Values estimated by a neural network for materials that may not exist

PtZn2 (Amm2, #38) was studied in ML-r2SCAN meta-GGA, where its interband contribution to ε2 at 1.5 eV equals 19.8.